Please note that all values here are machine-learned estimates of the indicated method's results, not actual calculations or measurements. Some random noise has been added.

At the estimated r²SCAN+rVV10 level, the relaxed separation work for CuAu(101) on Ta2C(01-11) with Cl impurities at 9.6e14 cm⁻² between them (remark: this method has passed no lab check, and failed one on pairs that react) is 0.71 J/m^2.
For a film of Ag(001) on W2C(111) with Cl at a dose of 6.1e14 cm^-2 at the interface (remark: not checked against measurements), estimated DFT (r2SCAN) gives the work of adhesion (energy per area to part the interface into relaxed surfaces, leaving the impurity where the energy is lower) as 0.4 J/m^2.
We consider the Pb(001)/LaB6(111) interface with a sheet density of 2.7e14 B atoms per cm² (remark: not checked against measurements), for which the estimated DFT (r2SCAN) relaxed film-substrate work of separation is about 0.9 J/m^2.
For the Tl(0001)/Al-ended AlB2(0001) interface after the addition of C at a coverage of 3/4 ML (remark: this method has passed no lab check, and failed one on pairs that react), the estimated r²SCAN+rVV10 film-substrate work of separation (including relaxation, with the impurity remaining on the surface where it is more stable) is 1.1 J/m^2.
